Estimates, from a fitted model

For each compound: ML-estimated volume per atom [Å³]; ML-estimated compression modulus [GPa]; ML-estimated thermal conductivity [W/(m K)]; ML-estimated Young's modulus [GPa]
KMoF5 16.8, 19, 1.9, 30
SmAl3(FeO3)4 10.1, 200, 5.2, 250
SrPb2 33, 34, 13, 41
Bi4GeBr6 33, 21, 0.47, 22
Na2Tm2Bi2TeO10 13.9, 100, 1.0, 130
Pt6Si6Tb 15.4, 200, 13, 170
Cd3Ir 18.9, 100, 19, 100
Li2RhSn 15.1, 80, 47, 90
Ir2As2O9 12.3, 100, 9, 120
LiSc2Al 20, 58, 25, 80
Rb4V2CdTe8 37, 14, 0.53, 18
Pr4O3N2 16.8, 120, 2.1, 140
TbCoBi 22, 80, 2.0, 110
Yb2NiAs8H12O18 12.3, 38, 2.0, 54
Ba6Y3Nb3Sb4O24 15.9, 80, 1.0, 110
LuNi2Ge2 15.5, 130, 23, 130
BaAgGaS3 24, 47, 0.71, 60
H6Si3NO 12.7, 12, 2.6, 21
BaGdCoS4 (I4/mmm) 23, 56, 1.2, 69
Rb3HoAs2S8 (C2/c) 29, 18, 0.9, 24
K3Ta3Ge2O13 14.2, 110, 1.8, 150
Mn2Sb4O9 15.7, 48, 2.9, 56
Ru2O3 10.3, 270, 26, 250
NbPRh 14.0, 220, 9, 250
Ba0.15Sr2.85CoSb2O9 13.1, 130, 2.2, 140
BaV2Mg3H2S10 (C2/m) 20, 36, 1.1, 49
BaPdTeO6 15.1, 90, 4.4, 100
LaZnOC 15.3, 110, 3.9, 140
NaSc3S5 20, 67, 3.0, 90
K4O14Sn3 15.4, 39, 2.7, 53
AgCdSBr 25, 34, 0.61, 30
LuGa2P3 21, 78, 6.0, 110